* SrBa3Ge2 in Pmc21, Ba vacancy, in the growth that favours it most: ML-r2SCAN with HSE06 band edges (remark: further charges may be stable) formation energy with Fermi level in mid gap 1.41 eV
* monoclinic ZnGeAsP in Cc, Li dopant on a Zn site, growth conditions giving the lowest defect formation energy: ML-r2SCAN with HSE06 band edges (remark: further charges may be stable) formation energy with Fermi level in mid gap 0.25 eV
* TePd4N8O7F16 in Cmce, Nb on Pd's site, in the growth that favours it most: ML-r2SCAN with HSE06 band edges (remark: further charges may be stable) formation energy with Fermi level in mid gap 4.38 eV
* orthorhombic Li3MgSiN3 in Pbca, C dopant on a N site: an ML model of the study of a defect (r2SCAN, against HSE06's band edges) (remark: further charges may be stable) defect's formation energy in mid-gap, under the growth that favours it 1.39 eV
* orthorhombic Y4AlSbS9 in Aea2, Mg dopant on an Al site, growth conditions giving the lowest defect formation energy: ML-r2SCAN with HSE06 band edges (remark: further charges may be stable) formation energy with Fermi level in mid gap 0.59 eV
* monoclinic LuSbSe3 in C2/c, Se vacancy, growth conditions giving the lowest defect formation energy: ML-r2SCAN+rVV10 with HSE06 band edges (remark: further charges may be stable) formation energy with Fermi level in mid gap 1.65 eV
* cubic Ca2AlNbO6 in Fm-3m, Nb interstitial, growth conditions giving the lowest defect formation energy: ML-r2SCAN with HSE06 band edges (remark: further charges may be stable) formation energy with Fermi level in mid gap 1.02 eV
* Ca3GeO5 in P21, Al on Ge's site, in the growth that favours it most: ML-r2SCAN with HSE06 band edges (remark: further charges may be stable) formation energy with Fermi level in mid gap -0.30 eV